Surrogate-model predictions

We ran surrogate HSE06 on Se on C's site next to Ti on C's site in 4H-SiC and found that its binding energy of the neutral pair is 0.38 eV.
We ran surrogate HSE06 on a Nb atom occupying a Hf site paired with interstitial Li in monoclinic HfO2 (P21/c) and found that its defect-pair binding energy for Nb_Hf(-1) + Li_i(0) → Nb_Hf–Li_i(-1) is 0.37 eV.